Ca2YMg6As6Pd6 (P4mm) by ML-r²SCAN => inverse volume compressibility 85 GPa
ZnGeO$_{2}$ (P2$_{1}$2$_{1}$2$_{1}$, orthorhombic) by ML-r2SCAN shifted to the HSE06 gap => direct optical absorption coefficient α at λ = 589 nm 0.0 per μm
yttrium cobalt palladium germanide (Y$_{2}$CoPd$_{3}$Ge$_{4}$) (I4mm, tetragonal) by ML-r²SCAN => E$_{coh}$ (SOC) 4.76 eV/atom
ZnMn2P12 (C2/c), (001) surface by ML-r²SCAN => estimated band gap at the surface 0.12 eV
B4 Ni4 Zn1 (Immm) by ML-r²SCAN => intensity reflection coefficient at 550 nm 51.0 %
palladium iridium fluoride (PdIrF$_{6}$) (P-31c, trigonal) by ML-r2SCAN shifted to the HSE06 gap => direct optical absorption coefficient α at λ = 589 nm 2.3 per μm
La2Pd4Sn3Bi (P-4m2) by ML-r²SCAN => energy of formation including the spin-orbit interaction -0.78 eV/atom
Na4Re3O8 (R32) by ML-r2SCAN+U shifted to the HSE06 gap => ordinary index n$_{o}$ at 589 nm (E ⊥ c) 2.60